ML estimates for real and hypothetical materials (not first-principles results):

formula, symmetry, functional, remark, result
monoclinic B2CuAl2, "C2/m, #12", ML-DFT (r2SCAN), -, resistivity times mean free path 14.2 ×10⁻¹⁶ Ω m²
triclinic C14H20CoN18S2, "P-1, #2", ML-r²SCAN+rVV10, -, hole density of states mass 9.7 m_e
orthorhombic Cr6Ag2Au3F18, "Amm2, #38", ML-r²SCAN+rVV10, -, elastic constant (C44) 15.6 GPa
tetragonal Ba2RhZn4, "I4/mmm, #139", ML-DFT (r2SCAN), "probably metallic, and in good metals electrons carry most of the heat", minimum lattice thermal conductivity 0.400 W/(m K)